Machine-learning estimates, not calculations

estimated r2SCAN+rVV10 gives Zn (0001)/Re-ended ReB2 (0001) (remark: this method has passed no lab check, and failed one on pairs that react) a work of separation of 3.09 J/m².
estimated r2SCAN+rVV10 predicts that CaAgAs (10-10) covered by GaSe (0001) [P6_3/mmc] has a work of separation of 0.43 J/m².
estimated r2SCAN+rVV10 gives InTe (100) covered by Mo2B (001) a work of separation of 2.49 J/m².
estimated r2SCAN+rVV10 gives PdTe (10-10) covered by AlB2-type YSi2 (10-10) a work of separation of 1.33 J/m².
estimated r2SCAN+rVV10 gives CaMoO4 (001) covered by CuCl (100) a work of separation of 0.62 J/m².
estimated r2SCAN+rVV10 predicts that P-3m1 Sb2Te(0001) on Pnma Co2Si(001) has a work of separation of 1.69 J/m².
estimated r2SCAN+rVV10 predicts that AgAlS2 (101) covered by Au (110) (remark: this method failed a lab check: work of separation) has a work of separation of 1.17 J/m².
estimated r2SCAN+rVV10 predicts that Pt (100) covered by Ta3S2 (010) has a work of separation of 1.76 J/m².
estimated r2SCAN+rVV10 predicts that Mo3Si (111) covered by ZrSiS (001) has a work of separation of 2.01 J/m².
estimated r2SCAN+rVV10 gives hexagonal BN (0001) covered by AlB2 (10-11) (remark: this method failed a lab check: work of separation) a work of separation of 0.33 J/m².
estimated r2SCAN+rVV10 gives Fm-3m RbBr(110) on Pbam PbZrO3(100) a work of separation of 0.42 J/m².
estimated r2SCAN+rVV10 predicts that trigonal La2O3 (0001) covered by WB2 (0001) (remark: this method failed a lab check: work of separation) has a work of separation of 1.77 J/m².
estimated r2SCAN+rVV10 predicts that TaTe2 (20-1) covered by Ta2AlC (0001) has a work of separation of 1.83 J/m².
estimated r2SCAN+rVV10 gives Cmcm BaPd(010) on Immm K2PtS2(001) (remark: this method failed a lab check: work of separation) a work of separation of 0.4 J/m².
estimated r2SCAN+rVV10 predicts that Rb2Se (111) covered by Pd2B (101) (remark: this method failed a lab check: work of separation) has a work of separation of 0.79 J/m².
estimated r2SCAN+rVV10 gives P63/mmc Pm(0001) on Im-3m W(111) a work of separation of 3.52 J/m².
estimated r2SCAN+rVV10 predicts that PrAlO3 (01-12) covered by In2S3 (001) has a work of separation of 1.14 J/m².
estimated r2SCAN+rVV10 gives Fd-3m LaMg2(100) on Pm-3m HoHg(111) a work of separation of 2.14 J/m².
estimated r2SCAN+rVV10 gives Fm-3m ThN(111) on Cmce CoGe2(110) a work of separation of 3.71 J/m².
estimated r2SCAN+rVV10 gives C2/m Hf2Te(001) on P-3m1 BaMg2Bi2(10-11) (remark: this method failed a lab check: work of separation) a work of separation of 0.65 J/m².
estimated r2SCAN+rVV10 predicts that Fm-3m Co2MnSi(111) on Fm-3m ZrB12(111) has a work of separation of 4.86 J/m².
estimated r2SCAN+rVV10 gives Cmcm CrB(111) on P63/mmc Co(0001) a work of separation of 4.55 J/m².
estimated r2SCAN+rVV10 predicts that Sr2Ta2O7 (010) covered by LiBr (110) has a work of separation of 0.67 J/m².
estimated r2SCAN+rVV10 gives RbLaO2 (10-14) covered by LaCrO3 (001) a work of separation of 0.93 J/m².
estimated r2SCAN+rVV10 predicts that MnPS3 (001) covered by LuRh2 (111) (remark: this method failed a lab check: work of separation) has a work of separation of 1.75 J/m².
estimated r2SCAN+rVV10 predicts that NiAl (110)/N-ended Ti3AlN (001) (remark: this method has passed no lab check, and failed one on pairs that react) has a work of separation of 2.69 J/m².
estimated r2SCAN+rVV10 gives Ni(111) on NaF(110) (rock salt structure) (remark: this method failed a lab check: a work of adhesion's change between two substrates) a work of separation of 0.6 J/m².
estimated r2SCAN+rVV10 gives Zn (0001) covered by PdGa (110) a work of separation of 2.22 J/m².
estimated r2SCAN+rVV10 gives rhombohedral LaAlO3 (01-12) covered by PdCu3 (100) (remark: this method failed a lab check: work of separation) a work of separation of 1.36 J/m².
estimated r2SCAN+rVV10 gives Zr2Ni (110) covered by ScAs (100) a work of separation of 2.32 J/m².
estimated r2SCAN+rVV10 predicts that DyCl3 (001) covered by Mo2C (101) (remark: this method failed a lab check: work of separation) has a work of separation of 1.04 J/m².
estimated r2SCAN+rVV10 predicts that Fm-3m CdF2(111) on P63mc ZnO(0001)A has a work of separation of 1.48 J/m².